Learned estimates of DFT results (not first-principles results).

At the ML-r²SCAN level, Pb₂Rh₆SnSr₃ [F222] shows a shear modulus of 34.4 GPa.
According to ML-r²SCAN, CuZnCs₂S₅ [P4̄] has an estimated band gap of 0.08 eV.
According to ML-r2SCAN+rVV10, BL YTe₃ (remark: this method failed a lab check) has a work of separation of 0.380 J/m².
According to ML-HSE06 + spin-orbit coupling, an AlₓGa₁₋ₓAs (x = 0.625)/HgₓZn₁₋ₓS (x = 0.5625) heterostructure, coherently strained to (001)-oriented GaAs (remark: this method failed a lab check) has a hole barrier from the first layer into the second of 0.65 eV.
According to ML-r2SCAN with HSE06 band edges, interstitial Gd in Gd3BO6 [Cmc21] (remark: further charges may be stable) has a transition level above valence band (0/-1) of 5.11 eV.
At the ML-r²SCAN level, the (201) surface of calcium metasilicate [Pnma] shows an ionization potential of 6.31 eV.
According to ML-r²SCAN, a-SiMgYOxNy (Si:Mg:Y = 59:37:4, O:N = 47:53) (remark: a learned potential made the glass) has a static dielectric constant of 9.4.
According to ML-r2SCAN+rVV10 with HSE06 band edges, N on Se's site in GaSe [P-6m2] (remark: further charges may be stable) has a transition level above valence band (0/-1) of 0.21 eV.
According to ML-r²SCAN, amorphous SiO₂/HfO₂ with a mixed-oxide dipole layer (50% Gd, 50% Mg) (remark: a learned potential made the glass; this method failed a lab check; the HfO2 is largely crystalline) has a threshold shift of -0.408 V.
At the ML-r²SCAN level, the (010) surface of VYSr₂ [Ibam] shows an adsorption energy of O by r2SCAN of -3.09 eV.
According to ML-r2SCAN with HSE06 band edges, a P_{C} center in HfGeC₆ [P6₃mc] (in the growth that favours it most) (remark: further charges may be stable) has a formation energy with Fermi level in mid gap of 1.59 eV.
According to ML-r2SCAN+rVV10 with HSE06 band edges, the CaNb₂O₄(100)/hexagonal MoTe₂(0001) interface has a valence offset (film less substrate) of 0.64 eV.